Machine-learning estimates, not calculations

We ran ML-estimated HSE06 on the Be–Be complex (Be_i–Be_i) in α-quartz silica (P3221) and found that its binding energy (positive if they attract) (Be_i(+2) + Be_i(+2) → Be_i–Be_i(+4)) is -2.59 eV. When the Mo–F complex (Mo_Hf–F_i) in monoclinic hafnium oxide (P21/c) is calculated with ML-HSE06 (remark: shallow levels aren't counted), the transition level above valence band (+2/+1) is 0.51 eV. We ran estimated HSE06 on the C–Hf complex (C_Zr–Hf_Zr) in monoclinic zirconia and found that its binding energy (positive if they attract) (C_Zr(+3) + Hf_Zr(0) → C_Zr–Hf_Zr(+3)) is 0.05 eV. When migration of the vanadium interstitial in GaP (gallium phosphide) (F-43m) (zinc-blende, +3 charge state) is calculated with estimated r²SCAN, the migration barrier is 1.54 eV. When the As–Li complex (As_O–Li_Mg) in MgO (magnesium oxide) (Fm-3m) is calculated with ML-estimated HSE06 (remark: shallow levels aren't counted), the transition level above valence band (+1/0) is 1.85 eV. We ran ML-predicted HSE06 on the Cl–Si complex (Cl_N–Si_N) in wurtzite gallium nitride (remark: shallow levels aren't counted) and found that its transition level below conduction band (+3/+2) is 2.76 eV. We ran ML-estimated HSE06 on the Ca–F complex (Ca_Al–F_i) in α-alumina (R-3c) (remark: shallow levels aren't counted) and found that its transition level below conduction band (+1/0) is 7.54 eV. We ran estimated HSE06 on the La–N complex (La_In–N_i) in bixbyite indium oxide (Ia-3) (remark: shallow levels aren't counted) and found that its transition level below conduction band (+2/+1) is 1.31 eV. When the Ni–Cu complex (Ni_La–Cu_i) in rhombohedral lanthanum aluminate (R-3c) is calculated with surrogate HSE06, the binding energy (positive if they attract) (Ni_La(-1) + Cu_i(+2) → Ni_La–Cu_i(+1)) is 1.46 eV. When Ag on Zn's site next to B on Zn's site in wurtzite ZnO is calculated with estimated HSE06 (remark: shallow levels aren't counted), the transition level below conduction band (+1/0) is 1.69 eV. We ran surrogate HSE06 on interstitial H complexed with interstitial vanadium in diamond cubic silicon (Fd-3m) and found that its binding energy (positive if they attract) (H_i(-1) + vanadium_i(+1) → H_i–vanadium_i(0)) is 1.86 eV. When the S–Be complex (S_N–Be_i) in h-boron nitride is calculated with ML-predicted HSE06, the binding energy (positive if they attract) (S_N(+1) + Be_i(0) → S_N–Be_i(+1)) is 0.72 eV. We ran estimated HSE06 on Al on Ge's site next to Br on O's site in rutile GeO2 (P42/mnm) (remark: shallow levels aren't counted) and found that its transition level below conduction band (+1/0) is 3.21 eV. When the Ge–vacancy complex (Ge_Ga–V_As) in zinc-blende gallium arsenide is calculated with ML-HSE06, the binding energy (positive if they attract) (between neutral defects) is 1.48 eV. When the C–N complex (C_As–N_As) in c-boron arsenide is calculated with ML-HSE06, the binding energy (positive if they attract) (between neutral defects) is 0.01 eV. We ran ML-r²SCAN on migration of the Mn interstitial in SiC (silicon carbide) (P63mc) (4H, +2 charge state) and found that its migration barrier is 2.65 eV. When As on N's site next to I on N's site in wurtzite AlN (P63mc) is calculated with surrogate HSE06 (remark: shallow levels aren't counted), the transition level above valence band (+3/+2) is 0.62 eV. We ran ML-estimated r²SCAN on migration of the Ta interstitial in SrTiO3 (strontium titanate) (I4/mcm) (tetragonal, +2 charge state) and found that its migration barrier is 1.85 eV. When the Hf–Mg complex (Hf_Ga–Mg_Ga) in CuAu-type InGaAs2 (chemically ordered alloy) is calculated with surrogate HSE06, the binding energy (positive if they attract) (Hf_Ga(+1) + Mg_Ga(-1) → Hf_Ga–Mg_Ga(0)) is 0.28 eV. When the C–Ge complex (C_Ge–Ge_i) in diamond-cubic germanium is calculated with ML-HSE06, the binding energy (positive if they attract) (between neutral defects) is 1.18 eV. When N on O's site next to P on Y's site in cubic Y2O3 (Ia-3) is calculated with ML-estimated HSE06, the binding energy (positive if they attract) (N_O(+4) + P_Y(+2) → N_O–P_Y(+6)) is -0.27 eV. We ran surrogate HSE06 on the La–Si complex (La_Ca–Si_Ca) in fluorite calcium fluoride and found that its binding energy (positive if they attract) (between neutral defects) is 1.29 eV. We ran ML-predicted HSE06 on the Nb–Cu complex (Nb_La–Cu_i) in hexagonal lanthanum oxide and found that its binding energy (positive if they attract) (Nb_La(-2) + Cu_i(-1) → Nb_La–Cu_i(-3)) is 0.82 eV. We ran ML-predicted HSE06 on vacancy-mediated C diffusion on the O sublattice in BeO (beryllium oxide) (P63mc) (wurtzite, +2 charge state) and found that its migration barrier is 2.78 eV.